Gd(SH)2Cl (Cmm2)
functional: ML-r2SCAN+rVV10
heat of formation: -1.3 eV/atom

Np12NbCrGe3S10 (P4mm)
functional: ML-r2SCAN+rVV10
heat of formation: -1.5 eV/atom

Ti4WIr3 (Pmmm)
functional: ML-DFT-r2SCAN
heat of formation: -0.8 eV/atom

Ag2CoSi2 (P4/mbm)
functional: ML-DFT-r2SCAN
heat of formation: 0.1 eV/atom

Sc2Mg4C3Se (R-3m)
functional: ML-DFT-r2SCAN
heat of formation: -0.5 eV/atom

ScZr2C2N (P-3m1)
functional: ML-DFT-r2SCAN
heat of formation: -1.4 eV/atom

Cs2MgTiTe4 (C2/c)
functional: ML-r2SCAN+rVV10
heat of formation: -1.1 eV/atom

La3Gd9ThZr4 (P21/m)
functional: ML-revTPSS
heat of formation: 0.1 eV/atom